Surrogate-model predictions

monoclinic HfO2, complex of tungsten at the hafnium position and niobium at the hafnium position by ML-estimated HSE → binding energy of the complex (positive means attraction) for (Nb_Hf-W_Hf)³⁺ from Nb_Hf⁺ + W_Hf²⁺ -0.23 eV
sapphire (Al2O3), complex of zinc at the aluminum position and antimony at the aluminum position by ML-predicted HSE (remark: shallow levels aren't counted) → (−/3−) CTL below the CBM 0.8 eV
Si, complex of a substitutional gold impurity and a substitutional silver impurity by ML-predicted HSE (remark: shallow levels aren't counted) → (0/−) CTL above the VBM 0.69 eV
C-type Sc2O3, complex of a fluorine interstitial defect and titanium at the scandium position by ML-predicted HSE → binding energy of the complex (positive means attraction) for (Ti_Sc-F_i)⁰ from Ti_Sc⁺ + F_i⁻ 0.48 eV
4H-SiC, complex of sulfur at the carbon position and fluorine at the silicon position by ML-predicted HSE → binding energy of the complex (positive means attraction) for (F_Si-S_C)²⁺ from F_Si⁰ + S_C²⁺ 2.14 eV
GaN, complex of a vanadium interstitial defect and a carbon interstitial defect by ML-HSE → binding energy of the complex (positive means attraction) for (C_i-vanadium_i)³⁺ from C_i⁺ + vanadium_i²⁺ 0.64 eV
monoclinic Ga2O3, complex of rhenium at the gallium position and hafnium at the gallium position by estimated HSE (remark: shallow levels aren't counted) → (3+/2+) CTL above the VBM 2.13 eV
monoclinic ZrO2 (P2_1/c), complex of a lithium interstitial defect and arsenic at the oxygen position by surrogate HSE → binding energy of the complex (positive means attraction) for (As_O-Li_i)⁸⁺ from As_O⁷⁺ + Li_i⁺ -0.63 eV
rutile GeO2, vacancy-assisted diffusion of substitutional cadmium on germanium sites, q = -6 by estimated r²SCAN → migration barrier 2.41 eV
HfZrO4 (Pc), P on Hf's site next to W on Zr's site, an ordered alloy by ML-predicted HSE → binding energy of the complex (positive means attraction) for (P_Hf-W_Zr)⁴⁻ from P_Hf³⁻ + W_Zr⁻ 0.25 eV
fluorite-type CaF2, interstitial vanadium diffusion, q = +2 by ML-estimated r²SCAN → migration barrier 2.25 eV
hexagonal La2O3 (P-3m1), interstitial O next to interstitial vanadium (V, which isn't a vacancy) by ML-predicted HSE → binding energy of the complex (positive means attraction) for (O_i-vanadium_i)⁻ from O_i²⁻ + vanadium_i⁺ 0.76 eV